{"formula": "W4Ga2V2TiO22", "sg": "P3_121", "xc": "ML-DFT-r2SCAN", "G-modulus [GPa]": 26}